KNb4VW6S12 (I-43m); ML-r²SCAN; degree of transport spin polarisation -19 %
Sr8NiS2 (C2/m, no. 12); ML-r2SCAN+rVV10; degree of transport spin polarisation -7 %
Cr2CoIr9 (P4/mmm, no. 123); ML-r²SCAN; degree of transport spin polarisation 10 %
LaYCo2As4 (P4/nmm, no. 129); ML-r²SCAN; degree of transport spin polarisation 13 %
Co2NiGe2 (Pmma, no. 51); ML-r²SCAN; degree of transport spin polarisation 9 %
CoNiRu2 (P4/mmm, no. 123); ML-r²SCAN; degree of transport spin polarisation -9 %
Mn4Nb3Fe12Au5 (P321, no. 150); ML-r²SCAN; degree of transport spin polarisation 49 %
Gd3ReGe2Au8 (C2/m, no. 12); ML-r²SCAN; degree of transport spin polarisation -3 %
BaNi6As2 (P4/mmm); ML-r²SCAN; degree of transport spin polarisation 36 %
Hf3CoAl3W2 (P-62m, no. 189); ML-r²SCAN; degree of transport spin polarisation 8 %
Th2Ir5B4 (Fmmm, no. 69); ML-r²SCAN; degree of transport spin polarisation 9 %
Y3ScCu4Rh4 (R-3, no. 148); ML-r²SCAN; degree of transport spin polarisation 0 %
MoNi5 (F-43m, no. 216); ML-r²SCAN; degree of transport spin polarisation 1 %
Cu5Ni (C2/m); ML-r²SCAN; degree of transport spin polarisation 28 %
Ti2NbNi2Pt10Rh2 (P-3m1, no. 164); ML-r²SCAN; degree of transport spin polarisation 4 %
ScIn2Ni3O9 (Imma, no. 74); ML-r2SCAN+U; degree of transport spin polarisation 100 %
TiFe6Ni12Ir2Au3 (I4/mmm, no. 139); ML-r²SCAN; degree of transport spin polarisation 60 %
Zn9Co12Mo2Ir19 (C2/m); ML-r²SCAN; degree of transport spin polarisation 21 %
La3Ni4Sn4 (I-43m, no. 217); ML-r²SCAN; degree of transport spin polarisation 30 %
CrFe2Pd (I4/mmm, no. 139); ML-r²SCAN; degree of transport spin polarisation 5 %
Ru9ZnAl2 (P4/mmm, no. 123); ML-r²SCAN; degree of transport spin polarisation 3 %
ZnNi2Pd15Au (P-43m, no. 215); ML-r²SCAN; degree of transport spin polarisation 29 %
Nb2MoMn (Fm-3m); ML-r²SCAN; degree of transport spin polarisation -28 %
Mg3ZrCr8 (R3m, no. 160); ML-r²SCAN; degree of transport spin polarisation 9 %